At the ML-r2SCAN with hybrid band edges level, an a-NdNbO4 gate dielectric on 4H-SiC (remark: a learned potential made the glass; this method failed a lab check; 4f levels left out) shows an electron barrier of -0.16 eV.